{"compound": "Gd₂MnNiO₆", "space_group": "P6̄2m", "method": "ML-r2SCAN+U, with PBEsol+U's ε∞", "static permittivity": 21.1}
{"compound": "N₁₀NbSr₅Ti₂Zr₂", "space_group": "P4", "method": "ML-r2SCAN+rVV10", "plasma frequency [eV]": 1.99}
{"compound": "BeHgSe₂", "space_group": "I4̄2d", "system": "Eu at the Hg position (Eu_Hg), at the defect's most favorable μ limit", "method": "ML-r2SCAN with HSE06 band edges", "remark": "further charges may be stable", "formation energy with Fermi level in mid gap [eV]": 1.13}
{"compound": "amorphous Te₆₀Se₃₇Ge₃", "method": "ML-DFT-r2SCAN", "remark": "a learned potential made the glass", "static dielectric constant": 27.4}
{"compound": "GaSb₀.₈₁₂₅As₀.₁₈₇₅/In₀.₈₁₂₅Ga₀.₁₈₇₅As₀.₈₁₂₅Sb₀.₁₈₇₅ heterojunction (substrate: In₀.₅Ga₀.₅Sb(001))", "method": "ML-HSE06 + SOC", "remark": "this method failed a lab check", "hole barrier from the first layer into the second [eV]": 0.31}
{"compound": "GaN(0001̄) with a Nb₃Rh overlayer", "method": "ML-r2SCAN with HSE06 band edges", "remark": "this method failed a lab check", "electron barrier [eV]": 0.87}
{"compound": "SbScZr", "space_group": "I4/mmm", "method": "ML-r2SCAN+rVV10", "remark": "without LO-TO splitting", "top optical phonon [cm⁻¹]": 250}
{"compound": "Sb(0001) on Re-terminated ReB₂(0001)", "method": "ML-r2SCAN+rVV10", "remark": "this method failed a lab check", "work of separation [J/m²]": 1.75}